Formula; Space group; Theory; Result
Ca₁₂B₁₄O₃₃; I4̄; ML-HSE06; ion-clamped dielectric constant 2.71
FeV₂O₆; P4₂nm; ML-HSE06; ion-clamped dielectric constant 7.55
Mn₅Zn₂Cu₃Po₁₀; P4̄m2; ML-r2SCAN; enthalpy of formation -0.21 eV per atom
Pr₂Ce₂O₇; P4/nmm; ML-r2SCAN; ion-clamped dielectric constant 5.23